{"compound": "monoclinic YSiO₃Cl", "space_group": "C2/m", "method": "ML-r2SCAN meta-GGA", "r2SCAN-BTE orientationally averaged lattice thermal conductivity at 300 K in the isotopically pure limit [W/m-K]": 4}
{"compound": "monoclinic Hf₃O₅(O₂)", "space_group": "P2₁/c", "system": "at 300 K", "method": "ML-r2SCAN meta-GGA", "isotopically pure lattice thermal conductivity [W/m-K]": 7}
{"compound": "trigonal SrMg₂Sb₂", "space_group": "P-3m1", "system": "at 300 K", "method": "ML-r2SCAN+rVV10", "isotopically pure lattice thermal conductivity [W/m-K]": 8}
{"compound": "Ba2ZnP2", "space_group": "Cmc21", "system": "at 300 K", "method": "ML-r2SCAN+rVV10", "isotopically pure lattice thermal conductivity [W/m-K]": 1.6}
{"compound": "tetragonal Rb₂InAlS₄", "space_group": "I-42m", "method": "ML-r2SCAN meta-GGA", "r2SCAN-BTE orientationally averaged lattice thermal conductivity at 300 K in the isotopically pure limit [W/m-K]": 2.3}
{"compound": "CdSiAsP", "space_group": "I212121", "method": "ML-r2SCAN meta-GGA", "r2SCAN-BTE orientationally averaged lattice thermal conductivity at 300 K in the isotopically pure limit [W/m-K]": 9}
{"compound": "monoclinic NdTm₃Al₁₀Cu₂Se₂₂", "space_group": "P2₁", "system": "at 300 K", "method": "ML-r2SCAN meta-GGA", "isotopically pure lattice thermal conductivity [W/m-K]": 0.7}
{"compound": "trigonal Y₂Sn₂Se₅", "space_group": "P-3m1", "system": "at 300 K", "method": "ML-r2SCAN meta-GGA", "isotopically pure lattice thermal conductivity [W/m-K]": 1.5}
{"compound": "orthorhombic Sr₂MgTe₃", "space_group": "Immm", "system": "at 300 K", "method": "ML-r2SCAN+rVV10", "isotopically pure lattice thermal conductivity [W/m-K]": 1.9}
{"compound": "triclinic Ca₂Zn₂Ni₃HgS₈", "space_group": "P1", "system": "temperature: 300", "method": "ML-r2SCAN+rVV10", "r2SCAN-BTE orientationally averaged lattice thermal conductivity at 300 K in the isotopically pure limit [W/m-K]": 1.1}
{"compound": "cubic Si₃Ge₉N₁₆", "space_group": "Fd-3m", "method": "ML-r2SCAN meta-GGA", "r2SCAN-BTE orientationally averaged lattice thermal conductivity at 300 K in the isotopically pure limit [W/m-K]": 40}
{"compound": "NaPO3ClH3", "space_group": "P63", "system": "at 300 K", "method": "ML-r2SCAN meta-GGA", "isotopically pure lattice thermal conductivity [W/m-K]": 1.4}
{"compound": "triclinic Sr₃NbAl₄B₂S₂O₁₈", "space_group": "P-1", "system": "at 300 K", "method": "ML-r2SCAN meta-GGA", "isotopically pure lattice thermal conductivity [W/m-K]": 2.7}
{"compound": "monoclinic Sr₅MgTe₆", "space_group": "C2/m", "system": "at 300 K", "method": "ML-r2SCAN+rVV10", "isotopically pure lattice thermal conductivity [W/m-K]": 2.9}
{"compound": "TiSn15S32", "space_group": "R-3m", "system": "temperature: 300", "method": "ML-r2SCAN meta-GGA", "r2SCAN-BTE orientationally averaged lattice thermal conductivity at 300 K in the isotopically pure limit [W/m-K]": 5}
{"compound": "orthorhombic MgSe₂O₅", "space_group": "Pbcn", "system": "at 300 K", "method": "ML-r2SCAN meta-GGA", "isotopically pure lattice thermal conductivity [W/m-K]": 3.1}
{"compound": "ZrSn15S32", "space_group": "P-3m1", "method": "ML-r2SCAN+D4", "r2SCAN-BTE orientationally averaged lattice thermal conductivity at 300 K in the isotopically pure limit [W/m-K]": 7}
{"compound": "hexagonal SrGa₂P₂", "space_group": "P6₃/mmc", "system": "at 300 K", "method": "ML-r2SCAN meta-GGA", "isotopically pure lattice thermal conductivity [W/m-K]": 10}
{"compound": "rhombohedral FeBiO₃", "space_group": "R32", "method": "ML-r2SCAN meta-GGA", "r2SCAN-BTE orientationally averaged lattice thermal conductivity at 300 K in the isotopically pure limit [W/m-K]": 2.8}
{"compound": "orthorhombic InAlMoO₆", "space_group": "Cmmm", "method": "ML-r2SCAN meta-GGA", "r2SCAN-BTE orientationally averaged lattice thermal conductivity at 300 K in the isotopically pure limit [W/m-K]": 9}
{"compound": "Cd2TeSe", "space_group": "R3m", "method": "ML-r2SCAN+rVV10", "r2SCAN-BTE orientationally averaged lattice thermal conductivity at 300 K in the isotopically pure limit [W/m-K]": 4}
{"compound": "monoclinic Bi₂MgTiO₆", "space_group": "Pc", "system": "at 300 K", "method": "ML-r2SCAN meta-GGA", "isotopically pure lattice thermal conductivity [W/m-K]": 1.8}
{"compound": "monoclinic MgCr₂Se₃S", "space_group": "Cm", "system": "at 300 K", "method": "ML-r2SCAN meta-GGA", "isotopically pure lattice thermal conductivity [W/m-K]": 7}
{"compound": "MgNiPbO4", "space_group": "Imma", "system": "at 300 K", "method": "ML-r2SCAN meta-GGA", "isotopically pure lattice thermal conductivity [W/m-K]": 16}